{"compound": "(101) GeLaAuSe3 surface", "space_group": "Pnma", "system": "from the bulk band edges", "method": "ML-r²SCAN+rVV10", "valence band maximum below the vacuum level [eV]": 5.18}
{"compound": "(001) Ho3V2ZnO9 surface", "space_group": "P2/c", "system": "from the bulk band edges", "method": "ML-r²SCAN+U", "remark": "4f levels left out", "valence band maximum below the vacuum level [eV]": 3.89}
{"compound": "(120) Cu2HgGeS4 surface", "space_group": "Pmn21", "system": "from the bulk band edges", "method": "ML-hybrid DFT (HSE06)", "valence band maximum below the vacuum level [eV]": 5.68}
{"compound": "(10-2) MgCeF6 surface", "space_group": "P-1", "system": "from the bulk band edges", "method": "ML-DFT (r2SCAN)", "valence band maximum below the vacuum level [eV]": 10.05}
{"compound": "zinc metavanadate (ZnV2O6)", "space_group": "P2/c", "system": "(101) slab, from the bulk band edges", "method": "ML-hybrid DFT (HSE06)", "valence band maximum below the vacuum level [eV]": 9.41}
{"compound": "(0001) Rb4YSc3S8 surface", "space_group": "R-3m", "system": "from the bulk band edges", "method": "ML-hybrid DFT (HSE06)", "valence band maximum below the vacuum level [eV]": 1.89}
{"compound": "(011) Al2MoO5 surface", "space_group": "Pnnm", "system": "from the bulk band edges", "method": "ML-DFT (r2SCAN)", "valence band maximum below the vacuum level [eV]": 5.83}
{"compound": "strontium indate (SrIn2O4)", "space_group": "P21/m", "system": "(001) slab, from the bulk band edges", "method": "ML-DFT (r2SCAN)", "valence band maximum below the vacuum level [eV]": 4.15}